{"formula": "Pu3SbSeS2", "sg": "R-3m", "xc": "ML-r2SCAN+rVV10", "estimated bandgap energy [eV]": 0.00}
{"formula": "LuYTe3", "sg": "C2", "xc": "ML-r2SCAN+rVV10", "estimated bandgap energy [eV]": 0.92}